{"compound": "HfB2 contact to α-Ga2O3(0001)", "method": "ML-r2SCAN with HSE06 band edges", "remark": "this method failed a lab check", "n-type SBH [eV]": 0.11}
{"compound": "LaIr5 contact to ZnO(10-10)", "method": "ML-r2SCAN with HSE06 band edges", "remark": "this method failed a lab check", "n-type SBH [eV]": -0.17}
{"compound": "FeB4 on β-Ga2O3(100)", "method": "ML-r2SCAN with HSE06 band edges", "remark": "this method failed a lab check", "n-type SBH [eV]": 0.22}
{"compound": "VSb2 on β-Ga2O3(001)", "method": "ML-r2SCAN with HSE06 band edges", "remark": "this method failed a lab check", "n-type SBH [eV]": 0.46}
{"compound": "ErPt3 contact to In2AsP(001)", "method": "ML-r2SCAN with HSE06 band edges", "remark": "this method failed a lab check; 4f levels left out", "n-type SBH [eV]": -0.03}
{"compound": "MoSi2 contact to α-Ga2O3(0001)", "method": "ML-r2SCAN with HSE06 band edges", "remark": "this method failed a lab check", "n-type SBH [eV]": 0.57}
{"compound": "Mo3Os contact to diamond(001)", "method": "ML-r2SCAN with HSE06 band edges", "remark": "this method failed a lab check", "n-type SBH [eV]": 4.12}
{"compound": "ScCu contact to CdSe(0001)", "method": "ML-r2SCAN with HSE06 band edges", "remark": "this method failed a lab check", "n-type SBH [eV]": -0.50}
{"compound": "Ti2AlC contact to Si(001)", "method": "ML-r2SCAN with HSE06 band edges", "remark": "this method failed a lab check", "n-type SBH [eV]": 0.30}
{"compound": "ScB2 on 4H-SiC(0001)", "method": "ML-r2SCAN with HSE06 band edges", "remark": "this method failed a lab check", "n-type SBH [eV]": 1.31}
{"compound": "Tm on c-BN(001)", "method": "ML-r2SCAN with HSE06 band edges", "remark": "this method failed a lab check; 4f levels left out", "n-type SBH [eV]": 3.44}
{"compound": "Yb on AlGaN2(0001)", "method": "ML-r2SCAN with HSE06 band edges", "remark": "this method failed a lab check", "n-type SBH [eV]": 0.96}